According to ML-r²SCAN, C10H10S8 (P-1) has an electronic band gap at the r2SCAN level without SOC of 1.8 eV.